These calculated values have been blurred a little, so none is exact.

For the In0.75Ga0.25As0.75Sb0.25/Ga0.875Al0.125Sb heterojunction grown on Al0.125Ga0.875Sb(110), we find the approximate HSE06+SOC valence band offset of the first layer with respect to the second layer to be about -0.54 eV.
Applied to In0.125Al0.875P/GaAs on GaAs(001), approximate HSE06+SOC gives the valence band offset of the first layer with respect to the second layer as about -0.7 eV.
This section concerns AlAs0.9375Sb0.0625/Al0.3125Ga0.6875As on Al0.9375Ga0.0625As(001), whose valence band offset of the first layer with respect to the second layer in approximate HSE06+SOC is about -0.3 eV.
The short answer is that the approximate HSE06+SOC valence band offset of the first layer with respect to the second layer for In0.375Ga0.625P/GaAs on GaAs(001) is about -0.43 eV.
